Estimates, from a fitted model

ML-estimated band gap [eV]
Sc0.33In0.67AgSe2 is 1.34
SnSe0.99O0.01 is 0.87
P21/c NaGd2Ni0.02Ti0.98O6 is 3.55
Ga1.05In0.95Se3 is 2.14
Ba3Te3ClO8 is 3.71
KMnC3O3 is 2.93
P4/nmm Ca0.2Ba0.8BrF is 6.75
Ba4ZnRe2O12 is 2.62
P-3c1 Ba3Gd2TeO9 is 4.21
Cs5In3S7 is 3.29
Ca2FeAsO6 is 2.23
P63/mmc H0.6Cl1.4 is 4.01
Rb2Mo2WO10 is 3.23
Co2BrN is 1.92
cadmium sulfite is 4.65
Al3AgS5 is 3.50
Cs2NaTl2Co2Cl9 is 3.35
Ba3InS2.24Se1.76Cl is 3.02
Ge0.5Sn0.5Se is 0.95
BaMn0.1Pd0.9Se2O6 is 2.45
La7.2Sm0.8Sb2S15 is 2.05
SrS2C is 3.15
GeTePtSe is 0.60
Cs2SnPbCl6 is 2.67
Rh0.98Ru0.02Br3 is 1.36
AlCd2AgSe4 is 1.86
Cu0.99Ba0.01Bi2O4 is 1.55
KAg2TeS6 is 2.04
Zn0.85Mg0.15Sc2S4 is 2.28
Tm2Zr2H4Se2O15 is 4.57
Pbam Sr4Sn2S9 is 2.21
CsPb0.09Hg0.91I3 is 2.28